Estimated by a model fitted to DFT

When the MgB2(10-10) (P6/mmm)/Fe(110) (Im-3m) interface is calculated with surrogate r2SCAN+rVV10, the work per unit area to separate the interface into two free surfaces is 5.19 J/m2.